Values estimated by a neural network for possibly hypothetical materials.

Q: What does ML-r2SCAN+rVV10 give for K3Tl4InBr8 (space group R-3m, rhombohedral)?
A: The conduction-band effective mass is 0.46 m_0.

Q: What does ML-r2SCAN, without spin-orbit coupling, over all directions give for Ag31Pb2Cu16O4(AsO4)15 (space group P1, triclinic)?
A: The conduction-band effective mass is 3.7 m_0.

Q: What does ML-r2SCAN+U give for Sc2GaNi2F13 (space group P21/c)?
A: The conduction-band effective mass is 21.4 m_0.

Task: estimate the ML-r2SCAN+rVV10 result for ordered Cd0.25Zn0.75P2 (space group C2, monoclinic).
Answer: conduction-band effective mass 0.49 m_0